Task: estimate the ML-DFT (r2SCAN) result for amorphous Pd$_{51}$Ni$_{49}$ alloy (remark: a learned potential made the glass).
Answer: average atomic coordination 11.9

Task: estimate the ML-r2SCAN+rVV10 result for a-Al$_{59}$P$_{12}$N$_{6}$H$_{23}$ (1.908 g/cc) (remark: a learned potential made the glass; the potential biases the coordination).
Answer: average atomic coordination 4.5

Q: What does ML-r2SCAN+rVV10 give for a-Al$_{15}$Te$_{85}$ (remark: a learned potential made the glass)?
A: The average atomic coordination is 2.6.

Task: estimate the ML-DFT (r2SCAN) result for amorphous Zr$_{31}$Fe$_{29}$Lu$_{7}$Si$_{33}$ alloy (remark: a learned potential made the glass).
Answer: average atomic coordination 11.7

Task: estimate the ML-DFT (r2SCAN) result for amorphous Ni$_{36}$W$_{31}$B$_{19}$P$_{14}$ alloy (remark: a learned potential made the glass).
Answer: average atomic coordination 11.2

Task: estimate the ML-r2SCAN+rVV10 result for a-Zr$_{39}$As$_{13}$Te$_{48}$ (remark: a learned potential made the glass).
Answer: average atomic coordination 5.6

Q: What does ML-r2SCAN+rVV10 give for amorphous As43Ge8In9Se40 (remark: a learned potential made the glass)?
A: The average atomic coordination is 2.9.

Task: estimate the ML-r2SCAN+rVV10 result for a-Ag$_{25}$Ga$_{13}$Se$_{62}$ (remark: a learned potential made the glass).
Answer: average atomic coordination 3.9

Task: estimate the ML-r2SCAN+rVV10 result for a-Ta$_{6}$Ge$_{47}$Sb$_{7}$Se$_{40}$ (remark: a learned potential made the glass).
Answer: average atomic coordination 3.4

Q: What does ML-r2SCAN+rVV10 give for amorphous Si63Cu15H14Zr8 at 2.416 g/cm³ (remark: a learned potential made the glass; the potential biases the coordination)?
A: The average atomic coordination is 4.6.

Task: estimate the ML-r2SCAN+rVV10 result for amorphous Ge61Sb5Sn11Te23 (remark: a learned potential made the glass).
Answer: average atomic coordination 3.5

Q: What does ML-r2SCAN+rVV10 give for a-In$_{17}$Ge$_{25}$Se$_{58}$ (remark: a learned potential made the glass)?
A: The average atomic coordination is 3.2.